Machine-learning estimates, not calculations

estimated r2SCAN+rVV10 predicts that Fm-3m NiSi2(110) on Pm-3m CsAu(110) (remark: this method failed a lab check: work of separation) has a work of separation of 0.9 J/m2. estimated r2SCAN+rVV10 predicts that P42/n Zr3Ge(100) on Fd-3m LaRh2(110) has a work of separation of 3.9 J/m2. estimated r2SCAN+rVV10 gives the cubic BN (110)/monoclinic LaTaO<sub>4</sub> (001) interface a work of separation of 0.7 J/m2. estimated r2SCAN+rVV10 gives P63/mmc Cd(10-10) on Cmcm TlI(111) (remark: this method failed a lab check: work of separation) a work of separation of 0.4 J/m2. estimated r2SCAN+rVV10 predicts that the tetragonal VNi<sub>3</sub> (112)/cubic C (111) interface (remark: this method failed a lab check: work of separation) has a work of separation of 5.8 J/m2. estimated r2SCAN+rVV10 gives the tetragonal HgCdTe<sub>2</sub> (100) [zincblende (110)]/trigonal Sm<sub>2</sub>O<sub>2</sub>Se (01-11) interface a work of separation of 0.3 J/m2. estimated r2SCAN+rVV10 predicts that the hexagonal Pd<sub>2</sub>Si (0001)/hexagonal WSe<sub>2</sub> (0001) interface (remark: this method failed a lab check: work of separation) has a work of separation of 0.9 J/m2. estimated r2SCAN+rVV10 gives the hexagonal NbB<sub>2</sub> (10-11)/tetragonal Mo<sub>2</sub>N (001) interface a work of separation of 3.2 J/m2. estimated r2SCAN+rVV10 gives the hexagonal CuI (10-10)/rhombohedral Al<sub>2</sub>O<sub>3</sub> (0001) interface a work of separation of 0.6 J/m2. estimated r2SCAN+rVV10 predicts that Sr (111) on a CaWO<sub>4</sub> (112) substrate (remark: this method failed a lab check: a work of adhesion's change between two substrates) has a work of separation of 0.9 J/m2. estimated r2SCAN+rVV10 predicts that Pnma NiGe(011) on Pnma GdScO3(110) (remark: this method failed a lab check: work of separation) has a work of separation of 1.1 J/m2. estimated r2SCAN+rVV10 predicts that I222 Ag2BaSnS4(001) on P4/mmm K2PdCl4(001) has a work of separation of 0.3 J/m2. estimated r2SCAN+rVV10 gives Fm-3m Al(100) on Fd-3m LuRh2(110) a work of separation of 4.2 J/m2. estimated r2SCAN+rVV10 gives R-3c AlF3(01-12) on Pnma BaBr2(100) a work of separation of 0.9 J/m2. estimated r2SCAN+rVV10 predicts that the cubic ThTe (111)/hexagonal Ti<sub>2</sub>AlC (0001) interface has a work of separation of 2.7 J/m2. estimated r2SCAN+rVV10 predicts that the tetragonal CuInTe<sub>2</sub> (110)/cubic BaF<sub>2</sub> (110) interface has a work of separation of 0.5 J/m2.